Estimated by a model fitted to DFT

monoclinic HfO2 in P21/c, nearest-neighbour configuration of the N_i defect and Ca occupying one Hf site by ML-predicted HSE06 → binding energy when E_F lies at the conduction band's bottom -0.92 eV